Throughout this document, values are a machine-learned model's estimates of what the named functional would produce, not calculations or measurements. Some random noise has been added.

For the complex formed by Ru in an interstitial position and substitutional Cl on the C site in 3C-SiC, the binding energy (positive = bound) for neutral pair from neutral constituents expected from ML-predicted HSE is about 2.3 eV.
If you need the incremental interstitial binding energy for an extra manganese atom between lattice sites held at a monovacancy with four Al substituted in its first shell in diamond-cubic Ge (Fd-3m) (remark: all defects neutral), ML-predicted HSE gives 2.5 eV.
According to ML-predicted r2SCAN+rVV10, the relaxed work of adhesion for a layer of palladium(001) on a substrate of indium tantalate ($\bar{1}$11) with chlorine at a dose of 9.8e14 cm^-2 sandwiched between them (remark: this method failed a lab check: a work of adhesion's change between two substrates) equals 0.5 J/m2.
For reference, the ML-predicted HSE vacancy-dopant cluster binding energy (amount by which the neutral cluster lies below all its isolated neutral parts) for the dopant-decorated vacancy C2ZnV in silicon-I is 2.6 eV.
Estimated binding energy (positive if they attract) (between neutral defects) for the S–vacancy complex (S_O–V_O) in cuprite (cuprous oxide) (ML-predicted HSE): 0.4 eV.
With exchange and correlation described by ML-predicted r²SCAN, the minimum segregation energy (interface minus semiconductor interior, at the most favourable site) for an extra boron atom between lattice sites at the junction of Hf$_2$Ni and silicon(100) (remark: an idealized interface) is -3.03 eV.
The ML-predicted HSE data give the binding energy (positive if they attract) (between neutral defects) for the Sb–Zn complex (SbO–ZnSi) in alpha-quartz SiO2 as 5.3 eV.
Within ML-predicted r²SCAN, the relaxed separation work for an overlayer of aluminum(111) on Nb-ended niobium diboride (0001) with 6.9 atoms of oxygen per square nanometre at the buried interface (remark: not checked against measurements) comes to 1.6 J/m2.
Note that the ML-predicted r2SCAN+rVV10 work of separation for titanium aluminide (101)/lanthanum oxyorthosilicate ($\bar{1}$01) with boron at a dose of 1.2e15 cm^-2 between film and substrate (remark: this method failed a lab check: a work of adhesion's change between two substrates) is about 0.9 J/m2.
The work of adhesion (energy per area to part the interface into relaxed surfaces, leaving the impurity where the energy is lower) for the iridium(111)/yttrium tantalate (010) interface with aluminum at a coverage of 2/3 ML (remark: this method failed a lab check: a work of adhesion's change between two substrates), according to ML-predicted r2SCAN+rVV10, is 1.2 J/m2.
The ML-predicted r2SCAN+rVV10 value of the work of adhesion (energy per area to part the interface into relaxed surfaces, leaving the impurity where the energy is lower) for a film of rhodium(111) on O-ended PdCoO$_2$(0001) with 1.0e15 atoms/cm² of sulfur at the interface (remark: this method has passed no lab check, and failed one on pairs that react) is 0.4 J/m2.
What does ML-predicted HSE give for the E_bind (energy cost of separating the pair) for neutral defects of the Zn–Fe complex (Zn_i–Fe_i) in anatase titanium dioxide (I41/amd)? -0.2 eV.
In this work, the pair binding energy for neutral defects (energy released on pairing) for a pair made of C incorporated on the As sublattice and Pd at an interstitial site in zinc-blende BAs at the ML-predicted HSE level is about 2.81 eV.
In this work, the energy of segregation (dopant at the optimal interface site minus dopant in the semiconductor) for a substitutional arsenic atom at the boundary between silicon(110) and a film of lead (fcc) (remark: an idealized interface) at the ML-predicted r²SCAN level is about -1.1 eV.
Our ML-predicted r²SCAN estimate of the separation energy per unit area (after relaxation, impurity kept on the side that minimizes the energy) for the zinc(0001)/Ti-ended Ti$_2$AlC(0001) junction incorporating a sheet density of 8.9e14 manganese atoms per cm² (remark: not checked against measurements) is 3.7 J/m2.
The entry for Ge on Sc's site next to W on Sc's site in cubic Sc2O3 (Ia-3) records the ML-predicted HSE binding energy (positive if they attract) (between neutral defects) as 0.5 eV.
We report the ML-predicted r²SCAN dopant segregation energy (best interface site relative to the semiconductor interior, negative if the interface is preferred) for aluminum on a host lattice site at the plane of contact between osmium (hcp) and silicon(111) (remark: an idealized interface) as -1.47 eV.
According to ML-predicted r²SCAN, the segregation energy per dopant atom for gallium occupying one Si site at the interface that SiGe(110) forms with aluminum (remark: an idealized interface) equals -0.02 eV.
